* Ca4NbAgAs4Au2 (Pmmn): ML-r²SCAN unscreened Drude plasma energy 1.64 eV
* Sr2HfAg3 (P4/mmm): ML-r²SCAN unscreened Drude plasma energy 3.88 eV
* Y3Zn8Sn3 (Immm): ML-r²SCAN unscreened Drude plasma energy 3.80 eV
* Ca2AgGaN (P21/m): ML-r²SCAN unscreened Drude plasma energy 3.50 eV
* Ta4MnFe3 (P4/mmm): ML-r²SCAN unscreened Drude plasma energy 4.12 eV
* Zr6ZnRh5 (Immm): ML-r²SCAN unscreened Drude plasma energy 3.93 eV
* Hf8CAs2 (Pbca): ML-r²SCAN unscreened Drude plasma energy 1.98 eV
* Ba2ScPt4Sb3 (P-4m2): ML-r2SCAN+rVV10 unscreened Drude plasma energy 3.29 eV
* BaZn2TePd6Au2 (P31m): ML-r²SCAN unscreened Drude plasma energy 3.60 eV
* CaAl2Fe3Ni3 (Amm2): ML-r²SCAN unscreened Drude plasma energy 3.39 eV
* Cu5Au4 (P-1): ML-r²SCAN unscreened Drude plasma energy 7.70 eV
* NbV2Re (P4/mmm): ML-r²SCAN unscreened Drude plasma energy 6.97 eV
* Ca3LaIr8 (R3m): ML-r²SCAN unscreened Drude plasma energy 3.27 eV
* HfTa2W4 (I4/mmm): ML-r²SCAN unscreened Drude plasma energy 6.07 eV
* Sr4Pt3Bi8 (P-4m2): ML-r2SCAN+rVV10 unscreened Drude plasma energy 4.48 eV
* Ti3NbAl2N2 (P3m1): ML-r²SCAN unscreened Drude plasma energy 3.41 eV